Machine-learning estimates for real and hypothetical materials:

When a neutral copper monovacancy (V_Cu) in copper zinc sulfide (CuZnS2) (#12) (Cu-rich) is calculated with ML-r²SCAN, the energy of formation is 1.14 eV. When a neutral Se vacancy in BiBSe3 (Ama2) (Se-rich) is calculated with ML-HSE06+D3, the energy of formation is 2.08 eV.